Machine-learning estimates, not calculations

At the ML-estimated r2SCAN+rVV10 level, Ni2Ge(001) on a ZnSe2(110) substrate (remark: this method failed a lab check: work of separation) shows an interface separation energy of 2.03 J/m2.
According to ML-estimated r2SCAN+rVV10, PdCoO2(01-12) on an ilmenite-type CaSnO3(01-12) substrate (remark: this method failed a lab check: work of separation) has an interface separation energy of 1.39 J/m2.
At the ML-estimated r2SCAN+rVV10 level, Fm-3m Cs2PbCl6(111) on P-62m CaAgP(10-10) shows an interface separation energy of 1.63 J/m2.
At the ML-estimated r2SCAN+rVV10 level, InGaAs2(001) [zincblende (100)] on a Rb2HgO2(001) substrate shows an interface separation energy of 0.6 J/m2.
According to ML-estimated r2SCAN+rVV10, P-6m2 NbN(10-10) on Pm-3m KMnF3(100) (remark: this method failed a lab check: work of separation) has an interface separation energy of 1.46 J/m2.
At the ML-estimated r2SCAN+rVV10 level, Ag2ZnSnS4(001) on a LiCl(100) substrate shows an interface separation energy of 0.26 J/m2.
At the ML-estimated r2SCAN+rVV10 level, TaRu(101) on a CoAl(110) substrate shows an interface separation energy of 4.69 J/m2.
According to ML-estimated r2SCAN+rVV10, Sb(0001) on a SrAgP(0001) substrate (remark: this method failed a lab check: work of separation) has an interface separation energy of 0.77 J/m2.